Output of a DFT surrogate for possibly hypothetical materials (not calculations):

formula  space group  method  ρ(300 K) [micro-ohm cm]
Fe2Hf  No. 194  ML-DFT-PBEsol  36.6
Nb2MoC3  No. 164  ML-DFT-r2SCAN  43.4
PbSb2  P4/nmm  ML-PBEsol+SOC  27.9
Ni4TcSb  No. 216  ML-DFT-r2SCAN  83
Cs2Au3  Immm  ML-PBEsol+SOC  26.4
Mn2Zr3YN5  No. 99  ML-DFT-r2SCAN  43.7
Ga6Rh7Dy4  No. 146  ML-DFT-r2SCAN  80
Tb2GaSe  Cmcm  ML-DFT-r2SCAN  47
Fe10Rh14Sr5  No. 69  ML-DFT-PBEsol  46.3
AlNb3C2  No. 191  ML-DFT-r2SCAN  41.4
V4InC2As  P-6m2  ML-DFT-r2SCAN  33.9
Ce3ScP4  No. 221  ML-DFT-PBEsol  29.6
Mg6Ac2SrSi6  No. 139  ML-DFT-r2SCAN  66
ZnZr2N  No. 194  ML-DFT-r2SCAN  57
Pd2FeSc2  No. 127  ML-DFT-r2SCAN  41.3
Au7AgZnSr2Ba4  No. 99  ML-DFT-PBEsol  31.1
Mn9Al2Ga2Ru3  P-3m1  ML-DFT-r2SCAN  81
Ca2Pd8As  No. 123  ML-DFT-PBEsol  13.9
Os3Ni3Cr2V6  No. 139  ML-DFT-r2SCAN  43.6
BaScZn4  P6/mmm  ML-DFT-r2SCAN  45.2
Ga4Sb3Se  I-42m  ML-PBEsol+SOC  47
Al3Ni2  No. 11  ML-DFT-r2SCAN  7.9
Sn3Sb4Te6Pd18  No. 12  ML-DFT-r2SCAN  48
PdSrGe3  No. 107  ML-DFT-r2SCAN  21.6